K₁₂MnFe₆S₁₆ (P-1, triclinic) by ML-r2SCAN+rVV10 => ΔHf -1.16 eV/atom
amorphous Si91Al9 oxynitride with 20% N by ML-r2SCAN+rVV10 (remark: a learned potential made the glass) => formation energy per atom -2.52 eV/atom
CoAl(110) on SrHfO3(001) (orthorhombic perovskite structure) by ML-r2SCAN+rVV10 with HSE06 band edges => n-type Schottky barrier height 2.00 eV
Gd3O4I (P2/c) by ML-r2SCAN+rVV10 => bulk modulus K 71 GPa
Co₃Fe₅ (P4/mmm, tetragonal), paired Co-on-Fe and Fe-on-Co antisites, charge: 0 by ML-DFT (r2SCAN) => ΔE for site exchange of a nearby atom pair 0.11 eV
Ba₆Mg₂₀Ag₄Sn₃Au₃ (P4/mmm, tetragonal) by ML-DFT (r2SCAN) => bulk modulus K 38.9 GPa
a-(Al₂O₃)₀.₅₇₄(Na₂O)₀.₂₄₁(SrO)₀.₁₄₈(Y₂O₃)₀.₀₃₇ by ML-r2SCAN+rVV10 (remark: a learned potential made the glass) => E 89 GPa
Al2OsPd12C (P4/nmm), (001) surface by ML-DFT (r2SCAN) => work function φ 4.83 eV
Cs₃SnF₇ (100) (P4/mbm, tetragonal) by ML-DFT (r2SCAN) => ionization energy 6.51 eV
Sc2WCo5B2 (P4/mbm), neutral Sc vacancy, Sc-rich by ML-DFT (r2SCAN) => formation energy 3.50 eV
NiCr₂O₇ (R-3, rhombohedral) by ML-hybrid DFT (HSE06) => predicted VBM–CBM gap 3.31 eV
MgCd₃O₄ (P-43m, cubic), F on the O site (FO), growth conditions giving the lowest defect formation energy by ML-r2SCAN with HSE06 band edges (remark: further charges may be stable) => E_form (EF at midgap) -0.94 eV